1. HfGa3 on β-Ga2O3 (001): ML-r2SCAN with HSE06 band edges (remark: this method failed a lab check) Schottky barrier height for electrons 0.1 eV
2. HfN on O-terminated diamond (110): ML-r2SCAN with HSE06 band edges (remark: this method failed a lab check) Schottky barrier height for electrons 3.9 eV
3. Mo3Os on 6H-SiC (000-1): ML-r2SCAN with HSE06 band edges (remark: this method failed a lab check) Schottky barrier height for electrons 1.1 eV
4. ErH2 on AlN (10-10): ML-r2SCAN with HSE06 band edges (remark: this method failed a lab check; 4f levels left out) Schottky barrier height for electrons 2.2 eV
5. La5Si3 on AlAs (001): ML-r2SCAN with HSE06 band edges (remark: this method failed a lab check) Schottky barrier height for electrons 0.4 eV
6. Pd2As on c-BN(001): ML-r2SCAN with HSE06 band edges (remark: this method failed a lab check) Schottky barrier height for electrons 3.5 eV
7. Mg2Er on Si (110): ML-r2SCAN with HSE06 band edges (remark: this method failed a lab check; 4f levels left out) Schottky barrier height for electrons 0.4 eV
8. Hf2Pd on O-terminated diamond (001): ML-r2SCAN with HSE06 band edges (remark: this method failed a lab check) Schottky barrier height for electrons 2.9 eV
9. Ni3Sn4 on 4H-SiC (0001): ML-r2SCAN with HSE06 band edges (remark: this method failed a lab check) Schottky barrier height for electrons 1.4 eV
10. La5Si3 on ZnTe (001): ML-r2SCAN with HSE06 band edges (remark: this method failed a lab check) Schottky barrier height for electrons 0.6 eV
11. HfPt3 on AlGaN2 (10-10): ML-r2SCAN with HSE06 band edges (remark: this method failed a lab check) Schottky barrier height for electrons 2.0 eV
12. NiAs2 on GaSb(110): ML-r2SCAN with HSE06 band edges (remark: this method failed a lab check) Schottky barrier height for electrons 0.4 eV
13. Y2C on SiGe(001): ML-r2SCAN with HSE06 band edges (remark: this method failed a lab check) Schottky barrier height for electrons 0.3 eV
14. Ag3In on c-BN (110): ML-r2SCAN with HSE06 band edges (remark: this method failed a lab check) Schottky barrier height for electrons 2.0 eV
15. NbGa3 on BAs (110): ML-r2SCAN with HSE06 band edges (remark: this method failed a lab check) Schottky barrier height for electrons 1.4 eV
16. Au on AlN(0001): ML-r2SCAN with HSE06 band edges (remark: this method failed a lab check) Schottky barrier height for electrons 2.5 eV
17. TaNi2Ga on InAs (110): ML-r2SCAN with HSE06 band edges (remark: this method failed a lab check) Schottky barrier height for electrons -0.5 eV
18. PtAl2 on CdSe (10-10): ML-r2SCAN with HSE06 band edges (remark: this method failed a lab check) Schottky barrier height for electrons -0.1 eV
19. AgZn on AlGaAs2 (110): ML-r2SCAN with HSE06 band edges (remark: this method failed a lab check) Schottky barrier height for electrons 1.1 eV
20. ScAl3 on Si (001), with Al segregated at the interface: ML-r2SCAN with HSE06 band edges (remark: this method failed a lab check) Schottky barrier height for electrons 0.3 eV
21. ScIr on 4H-SiC (000-1): ML-r2SCAN with HSE06 band edges (remark: this method failed a lab check) Schottky barrier height for electrons 1.8 eV
22. AuZn on c-BN (001): ML-r2SCAN with HSE06 band edges (remark: this method failed a lab check) Schottky barrier height for electrons 3.2 eV
23. TiGe2 on 3C-SiC (110): ML-r2SCAN with HSE06 band edges (remark: this method failed a lab check) Schottky barrier height for electrons 0.5 eV
24. ZrCr2 on InAlAs2 (110): ML-r2SCAN with HSE06 band edges (remark: this method failed a lab check) Schottky barrier height for electrons 0.4 eV
25. RuZn3 on GaAs (001): ML-r2SCAN with HSE06 band edges (remark: this method failed a lab check) Schottky barrier height for electrons 0.6 eV
26. RhTe on CdSe (10-10): ML-r2SCAN with HSE06 band edges (remark: this method failed a lab check) Schottky barrier height for electrons 0.3 eV
27. TaPt2 on GaAs(001): ML-r2SCAN with HSE06 band edges (remark: this method failed a lab check) Schottky barrier height for electrons 0.6 eV
28. PdSi on GaN (000-1): ML-r2SCAN with HSE06 band edges (remark: this method failed a lab check) Schottky barrier height for electrons 0.8 eV
29. Ti5Si3 on ZnO (000-1): ML-r2SCAN with HSE06 band edges (remark: this method failed a lab check) Schottky barrier height for electrons 0.1 eV
30. Ta2Ni on GaN (10-10): ML-r2SCAN with HSE06 band edges (remark: this method failed a lab check) Schottky barrier height for electrons 0.7 eV
31. YRh2 on Si(001): ML-r2SCAN with HSE06 band edges (remark: this method failed a lab check) Schottky barrier height for electrons 0.5 eV
32. ZrNi2Ga on β-Ga2O3 (010): ML-r2SCAN with HSE06 band edges (remark: this method failed a lab check) Schottky barrier height for electrons 0.2 eV